According to ML-DFT-HSE06, amorphous Si37Ge31Te13S19 (remark: a learned potential made the glass) has a predicted gap without tail states of 1.71 eV. According to ML-DFT-HSE06, non-crystalline S-Ge-As-Ga (26 at.% Ge, 25 at.% As and 7 at.% Ga, balance S) (remark: a learned potential made the glass) has a predicted gap without tail states of 2.07 eV. At the ML-r²SCAN+D3 level, amorphous As21S27Se52 (remark: a learned potential made the glass) shows a predicted gap without tail states of 1.78 eV. At the ML-DFT-HSE06 level, non-crystalline S-Si-Ge-As-Te (30 at.% Si, 17 at.% Ge, 12 at.% As and 9 at.% Te, balance S) (remark: a learned potential made the glass) shows a predicted gap without tail states of 2.01 eV. At the ML-r²SCAN+D3 level, non-crystalline Se-Ga-Si-As (23 at.% Ga, 14 at.% Si and 6 at.% As, balance Se) (remark: a learned potential made the glass) shows a predicted gap without tail states of 2.01 eV. At the ML-DFT-HSE06 level, non-crystalline Se-Ge-S (17 at.% Ge and 7 at.% S, balance Se) (remark: a learned potential made the glass) shows a predicted gap without tail states of 2.42 eV. According to ML-DFT-HSE06, non-crystalline Se-As-Te (21 at.% As and 17 at.% Te, balance Se) (remark: a learned potential made the glass) has a predicted gap without tail states of 1.82 eV. At the ML-r²SCAN+D3 level, non-crystalline Se-As-Si (27 at.% As and 20 at.% Si, balance Se) (remark: a learned potential made the glass) shows a predicted gap without tail states of 1.98 eV. At the ML-r²SCAN+D3 level, non-crystalline Se-As-Te (18 at.% As and 11 at.% Te, balance Se) (remark: a learned potential made the glass) shows a predicted gap without tail states of 1.41 eV. According to ML-r²SCAN+D3, non-crystalline Se-S (11 at.% S, balance Se) (remark: a learned potential made the glass) has a predicted gap without tail states of 1.70 eV. At the ML-r²SCAN+D3 level, non-crystalline Te-Sb-S-Ga (32 at.% Sb, 27 at.% S and 8 at.% Ga, balance Te) (remark: a learned potential made the glass) shows a predicted gap without tail states of 1.27 eV. According to ML-DFT-HSE06, non-crystalline Si₂₄.₉Mg₁₅.₉O₄₆.₂N₁₃ (remark: a learned potential made the glass) has a predicted gap with tail states of 4.43 eV. At the ML-DFT-r2SCAN level, non-crystalline Si-La-O (cation ratio Si:La = 78:22) (remark: a learned potential made the glass) shows a predicted gap with tail states of 4.52 eV. According to ML-DFT-r2SCAN, non-crystalline Si₂₀.₉La₁₆.₅Al₂.₈O₃₇.₇N₂₂.₁ (remark: a learned potential made the glass) has a predicted gap with tail states of 3.15 eV. At the ML-DFT-r2SCAN level, non-crystalline Mg₂₀.₆Si₂₀.₆O₅₂.₉N₅.₉ (remark: a learned potential made the glass) shows a predicted gap with tail states of 3.64 eV. At the ML-r²SCAN+D3 level, non-crystalline Te-As-B-Si (36 at.% As, 8 at.% B and 6 at.% Si, balance Te) (remark: a learned potential made the glass) shows a predicted gap without tail states of 1.13 eV. At the ML-DFT-r2SCAN level, non-crystalline magnesium silicon aluminum tantalum oxide (Mg₀.₄₅Si₀.₂₉Al₀.₂₁Ta₀.₀₅O₁.₄₇) (remark: a learned potential made the glass) shows a predicted gap with tail states of 4.18 eV. According to ML-DFT-r2SCAN, non-crystalline titanium tantalum silicon oxide (Ti₀.₆₃Ta₀.₃Si₀.₀₇O₂.₁₅) (remark: a learned potential made the glass) has a predicted gap with tail states of 2.99 eV. At the ML-DFT-r2SCAN level, non-crystalline silicon tantalum aluminum oxide (Si₀.₄₇Ta₀.₃₉Al₀.₁₄O₂.₁₂₅) (remark: a learned potential made the glass) shows a predicted gap with tail states of 3.81 eV. At the ML-DFT-r2SCAN level, amorphous Si45La32Ti23 oxide (remark: a learned potential made the glass) shows a predicted gap with tail states of 3.46 eV. According to ML-DFT-r2SCAN, amorphous As92Ta8 oxide (remark: a learned potential made the glass) has a predicted gap with tail states of 3.26 eV. According to ML-DFT-HSE06, non-crystalline yttrium silicon aluminum oxide (Y₀.₃₇Si₀.₃₆Al₀.₂₇O₁.₆₈) (remark: a learned potential made the glass) has a predicted gap with tail states of 5.61 eV. According to ML-DFT-HSE06, amorphous 50.9SiO2–15.6Al2O3–22SrO–11.6TiO2 (mol%) (remark: a learned potential made the glass) has a predicted gap with tail states of 4.79 eV. At the ML-DFT-r2SCAN level, non-crystalline aluminum lanthanum silicon oxide (Al₀.₆₄La₀.₂₃Si₀.₁₃O₁.₅₆₅) (remark: a learned potential made the glass) shows a predicted gap with tail states of 4.23 eV. At the ML-DFT-HSE06 level, non-crystalline strontium silicon tantalum oxide (Sr₀.₅₆Si₀.₃₁Ta₀.₁₃O₁.₅₀₅) (remark: a learned potential made the glass) shows a predicted gap with tail states of 5.12 eV. At the ML-DFT-r2SCAN level, non-crystalline Si-Sr-O (cation ratio Si:Sr = 79:21) (remark: a learned potential made the glass) shows a predicted gap with tail states of 4.34 eV. At the ML-r²SCAN+D3 level, amorphous Ge23Sb15Se45Te17 (remark: a learned potential made the glass) shows a predicted gap without tail states of 1.39 eV. According to ML-DFT-HSE06, non-crystalline S-Te-Ge-Si (24 at.% Te, 15 at.% Ge and 11 at.% Si, balance S) (remark: a learned potential made the glass) has a predicted gap without tail states of 2.18 eV. At the ML-DFT-HSE06 level, non-crystalline Si₃₀.₆Ti₃.₈Al₃.₄O₃₉.₂N₂₃ (remark: a learned potential made the glass) shows a predicted gap with tail states of 3.16 eV. At the ML-DFT-HSE06 level, non-crystalline S-Ge-Si-As (32 at.% Ge, 18 at.% Si and 13 at.% As, balance S) (remark: a learned potential made the glass) shows a predicted gap without tail states of 1.97 eV. According to ML-DFT-HSE06, non-crystalline S-Ge-As (27 at.% Ge and 24 at.% As, balance S) (remark: a learned potential made the glass) has a predicted gap without tail states of 2.33 eV. At the ML-DFT-HSE06 level, non-crystalline Si₃₂.₁Mg₃.₆O₅₇.₂N₇.₁ (remark: a learned potential made the glass) shows a predicted gap with tail states of 5.06 eV.